Crystal	Symmetry	Functional	Remark	Result
orthorhombic Zn10PdRu7	No. 44	ML-r²SCAN	-	least unscreened plasma energy over polarisations 2.3 eV
Sr(111) deposited on RuSi(110) (caesium chloride type)	-	ML-r2SCAN+rVV10	this method failed a lab check	work of adhesion (at most twice the metal's surface energy) 0.9 J/m²